Q: What does ML-r²SCAN+rVV10 give for Ta₂C(101̄0) on a Ti₃InN(111) substrate (remark: this method failed a lab check)?
A: The work of interfacial separation is 5.00 J m-2.

Task: estimate the ML-r²SCAN+rVV10 result for Hg₃S₂Cl₂(100) on a SrO(100) substrate (remark: this method failed a lab check).
Answer: work of interfacial separation 0.76 J m-2

Task: estimate the ML-r²SCAN+rVV10 result for LaSn₃(100) on a ScPdSb(100) substrate (remark: this method failed a lab check).
Answer: work of interfacial separation 1.59 J m-2

Task: estimate the ML-r²SCAN+rVV10 result for Rb₂Te(111) on an YNi₂(111) substrate (remark: this method failed a lab check).
Answer: work of interfacial separation 0.87 J m-2

Q: What does ML-r²SCAN+rVV10 give for Pm-3n W(110) on Fd-3m LaRh2(100) (remark: this method failed a lab check)?
A: The work of interfacial separation is 4.88 J m-2.

Task: estimate the ML-r²SCAN+rVV10 result for CoGe(100) on a CuGaTe₂(103) substrate (remark: this method failed a lab check).
Answer: work of interfacial separation 1.57 J m-2

Q: What does ML-r²SCAN+rVV10 give for Sb₂Te(0001) on a MgCu₂(111) substrate (remark: this method failed a lab check)?
A: The work of interfacial separation is 1.43 J m-2.

Q: What does ML-r²SCAN+rVV10 give for MgS(100) on an YScO₃(100) substrate (remark: this method failed a lab check)?
A: The work of interfacial separation is 1.09 J m-2.

Q: What does ML-r²SCAN+rVV10 give for Ta₂N(101̄0) on an Ag₂SiS₃(001) substrate (remark: this method failed a lab check)?
A: The work of interfacial separation is 2.05 J m-2.

Q: What does ML-r²SCAN+rVV10 give for P21/m V2O5(001) on Pmn21 Ag3PSe4(010) (remark: this method failed a lab check)?
A: The work of interfacial separation is 0.31 J m-2.

Q: What does ML-r²SCAN+rVV10 give for Fm-3m BaO(100) on P2/c ScNbO4(010) (remark: this method failed a lab check)?
A: The work of interfacial separation is 1.21 J m-2.

Task: estimate the ML-r²SCAN+rVV10 result for Bi₂O₃(101̄) on a CuGaSe₂(110) substrate (remark: this method failed a lab check).
Answer: work of interfacial separation 0.56 J m-2

Q: What does ML-r²SCAN+rVV10 give for PrOBr(001) on a Ga₂AsP(100) [zincblende (110)] substrate, coincidence cell 4 (remark: this method failed a lab check)?
A: The work of interfacial separation is 0.23 J m-2.

Task: estimate the ML-r²SCAN+rVV10 result for F-43m AlSb(111)B on P63mc CdS(10-10) (remark: this method failed a lab check).
Answer: work of interfacial separation 0.88 J m-2

Task: estimate the ML-r²SCAN+rVV10 result for NiAl(111) on a hexagonal CdSe(112̄0) substrate, coincidence cell 4 (remark: this method failed a lab check).
Answer: work of interfacial separation 1.50 J m-2

Q: What does ML-r²SCAN+rVV10 give for Pt(111) on a Co₂FeAl(110) substrate, coincidence cell 3 (remark: this method failed a lab check)?
A: The work of interfacial separation is 4.94 J m-2.

Task: estimate the ML-r²SCAN+rVV10 result for P63/mmc Tm(0001) on Pnnm RuSb2(010), fit 2 (remark: this method failed a lab check).
Answer: work of interfacial separation 2.74 J m-2

Task: estimate the ML-r²SCAN+rVV10 result for I-42d CuAlS2(110) on Cmcm SrSn(010) (remark: this method failed a lab check).
Answer: work of interfacial separation 0.95 J m-2

Q: What does ML-r²SCAN+rVV10 give for Si(111) on a GaAs(111)B substrate (remark: this method failed a lab check)?
A: The work of interfacial separation is 2.18 J m-2.

Task: estimate the ML-r²SCAN+rVV10 result for Hf(0001) on a Cu(111) substrate, coincidence cell 4 (remark: this method failed a lab check).
Answer: work of interfacial separation 3.96 J m-2

Task: estimate the ML-r²SCAN+rVV10 result for Nb₃Au(100) on a cubic SrZrO₃(100) substrate, coincidence cell 3 (remark: this method failed a lab check).
Answer: work of interfacial separation 2.24 J m-2

Q: What does ML-r²SCAN+rVV10 give for Pmn21 AgCu2PS4(010) on P63/mmc Ta2GaC(0001) (remark: this method failed a lab check)?
A: The work of interfacial separation is 3.20 J m-2.

Task: estimate the ML-r²SCAN+rVV10 result for CaS(100) on a Ra(100) substrate (remark: this method failed a lab check).
Answer: work of interfacial separation 0.55 J m-2

Q: What does ML-r²SCAN+rVV10 give for IrO₂(100) on a Na₂Te(110) substrate, coincidence cell 2 (remark: this method failed a lab check)?
A: The work of interfacial separation is 1.50 J m-2.

Task: estimate the ML-r²SCAN+rVV10 result for Mo₂C(111) on a Nb₃S₄(101̄0) substrate (remark: this method failed a lab check).
Answer: work of interfacial separation 2.72 J m-2

Q: What does ML-r²SCAN+rVV10 give for cubic GaN(111)A on a Ga₂AsP(100) [zincblende (110)] substrate (remark: this method failed a lab check)?
A: The work of interfacial separation is 2.10 J m-2.

Task: estimate the ML-r²SCAN+rVV10 result for LaRh₂(111) on a rhombohedral Al₂O₃(0001) substrate (remark: this method failed a lab check).
Answer: work of interfacial separation 2.46 J m-2

Q: What does ML-r²SCAN+rVV10 give for K₂PtCl₄(100) on a Ge₄As₂Te₇(0001) substrate (remark: this method failed a lab check)?
A: The work of interfacial separation is 0.16 J m-2.

Task: estimate the ML-r²SCAN+rVV10 result for Ta₂Ni(110) on an YAg(111) substrate (remark: this method failed a lab check).
Answer: work of interfacial separation 3.61 J m-2

Task: estimate the ML-r²SCAN+rVV10 result for KTbS₂(0001) on an Ag₃Sn(100) substrate (remark: this method failed a lab check).
Answer: work of interfacial separation 0.32 J m-2

Task: estimate the ML-r²SCAN+rVV10 result for VN(100) on a Cu₂ZnGeTe₄(001) substrate (remark: this method failed a lab check).
Answer: work of interfacial separation 0.98 J m-2

Task: estimate the ML-r²SCAN+rVV10 result for InGaN₂(100) [wurtzite (11-20)] on a Ca₃WO₆(101̄) substrate (remark: this method failed a lab check).
Answer: work of interfacial separation 2.28 J m-2